Rough figures, taken from calculations and perturbed at random.

Based on approximate HSE06, the association energy for neutral pair from neutral constituents (positive means attraction) for the fluorine interstitial complexed with indium incorporated on the hafnium sublattice in monoclinic hafnium dioxide (remark: In_Hf–F_i(0) can rearrange into a lower defect; the host may rearrange around In_Hf–F_i(0); In_Hf–F_i can rearrange into a lower defect; the host may rearrange around F_i(0); F_i can rearrange into a lower defect) is estimated at 1.85 eV.
The approximate HSE06 number for the association energy for neutral pair from neutral constituents (positive means attraction) of titanium incorporated on the hafnium sublattice complexed with aluminum incorporated on the silicon sublattice in hafnium(IV) silicate (HfSiO4) (I41/amd) is 0.24 eV.
With exchange and correlation described by approximate HSE06, the association energy for neutral pair from neutral constituents (positive means attraction) for the hydrogen interstitial complexed with aluminum incorporated on the titanium sublattice in antiferrodistortive strontium titanium oxide (remark: sensitive to the host's soft mode; the perfect host can distort, which the reference lacks) is 3.0 eV.
Approximate HSE06 | La on Hf's site next to Zr on Hf's site in monoclinic HfO2 (P21/c) | association energy for neutral pair from neutral constituents (positive means attraction) | 0.03 eV
Question: For magnesium incorporated on the zirconium sublattice complexed with fluorine incorporated on the oxygen sublattice in monoclinic zirconium oxide, what is the association energy for neutral pair from neutral constituents (positive means attraction) in approximate HSE06? Answer: 3.93 eV.
